# Surrogate-model predictions for real and hypothetical materials (not simulated directly)

At the ML-r²SCAN with HSE06 band edges level, a Lu self-interstitial in LuNO$_4$ (space group I4$_1$/a) (growth conditions giving the lowest defect formation energy) (remark: further charges may be stable) shows a formation energy with Fermi level at valence band top (charge -1) of 11.93 eV.
According to ML-r2SCAN meta-GGA, La$_2$Y$_5$Mg$_7$Sc$_4$Ga (space group P6/mmm) has an interband ε2 (0.5 eV) of 77.
At the ML-r2SCAN meta-GGA level, ScTi8Al3B8 (space group P-3m1) shows a longitudinal sound speed of 9.16 km/s.
According to ML-r2SCAN meta-GGA, ZnAsP (space group Pna2$_1$) has a predicted gap slope with log volume of 0.44 eV.